Properties predicted by machine learning for materials that may not exist

HfNi2SnTe4 (Pm, #6), (111) face by ML-r2SCAN+rVV10 -> E_surf 0.5 J m⁻²
CaMg on amorphous HfO2 by ML-r²SCAN (remark: a learned potential made the glass; this method failed a lab check) -> effective work function (EWF) 3.2 eV